Estimates from a network trained on simulations

With ML-HSE06, we obtain for Hg3Cs2F8 [#12] a predicted band gap of 3.9 eV.
Calculations on Cs3Ca2Nb6As3Ru4O34 [C2/m] with ML-DD-r²SCANH with spin-orbit coupling yield a predicted band gap of 2.2 eV.
With ML-HSE06, we obtain for ScMo4H2Pb2O12 [#45] a predicted band gap of 1.7 eV.
Calculations on BeZrN2 [P3m1] with ML-HSE06 yield a predicted band gap of 3.0 eV.
Calculations on Hf3Te2Se4 [#157] with ML-DD-RSH-CAM with spin-orbit coupling yield a predicted band gap of 0.6 eV.
Calculations on Ge23SiO48 [#5] with ML-G0W0 with spin-orbit coupling yield a predicted band gap of 6.4 eV.
Calculations on InZr6Te3 [#25] with ML-HSE06 yield a predicted band gap of 0.0 eV.
With ML-HSE06, we obtain for Ba2AgMg2 [C2/m] a predicted band gap of 0.0 eV.
With ML-HSE06, we obtain for Mn2Sm2O7 [#227] (remark: 4f levels left out) a predicted band gap of 2.5 eV.
Calculations on KNaMnH9 [Pnma] with ML-HSE06 yield a predicted band gap of 5.5 eV.
With ML-HSEsol, we obtain for ordered SrTe0.8Se0.2 [#44] a predicted band gap of 2.5 eV.
With ML-HSE06, we obtain for As5N6H5Cl8La2 [#2] a predicted band gap of 4.6 eV.
Calculations on RbB2OsC4O2 [#2] with ML-HSE06 yield a predicted band gap of 1.2 eV.
With ML-HSE06, we obtain for PbZn8Ge3Si4P16 [#82] a predicted band gap of 1.5 eV.
Calculations on ordered Mg0.25Zn0.75Se [#186] with ML-HSE06 yield a predicted band gap of 2.7 eV.
Calculations on SrHf2Sb6Ru6 [R-3m] with ML-HSE06 yield a predicted band gap of 0.0 eV.
With ML-GW (G₀W₀@r²SCAN), we obtain for Sr2Se3O8 [#2] a predicted band gap of 6.3 eV.
Calculations on TcSc2O5 [#87] with ML-HSE06 yield a predicted band gap of 2.3 eV.
With ML-HSE06, we obtain for Al3MgCu2PTe5 [#81] a predicted band gap of 2.0 eV.
With ML-HSE06, we obtain for Rb2Ge2O5 [C2/c] a predicted band gap of 5.0 eV.
Calculations on ordered CdS0.75Se0.25 [#38] with ML-HSE06 yield a predicted band gap of 1.9 eV.
Calculations on V3Hf3Si5C2 [#189] with ML-HSE06 yield a predicted band gap of 0.0 eV.
Calculations on Zr5Sc2Se13 [#146] with ML-DD-r²SCANH with spin-orbit coupling yield a predicted band gap of 1.3 eV.
Calculations on RuBMo2O6 [#146] with ML-HSE06 yield a predicted band gap of 1.8 eV.
Calculations on Fe4CuBiAg2O12 [#71] with ML-HSE06 yield a predicted band gap of 0.2 eV.
Calculations on C14H17ClO3S [#4] with ML-HSE06 yield a predicted band gap of 4.9 eV.
With ML-HSE06, we obtain for ordered SrTe0.75Se0.25 [#65] a predicted band gap of 2.4 eV.
With ML-G0W0 with spin-orbit coupling, we obtain for Be8Zn8PbGe15N32 [#81] a predicted band gap of 3.5 eV.
Calculations on ordered Hg0.0625Cd0.4375Zn0.5Te0.5S0.5 [#1] with ML-G0W0 with spin-orbit coupling yield a predicted band gap of 1.8 eV.
With ML-HSE06, we obtain for RhKP2S7 [#5] a predicted band gap of 2.6 eV.
With ML-DD-r²SCANH with spin-orbit coupling, we obtain for GaIn2AlMnMgS8 [#2] a predicted band gap of 3.1 eV.
With ML-HSE06, we obtain for Si10H9I2N3O5 [#2] a predicted band gap of 3.7 eV.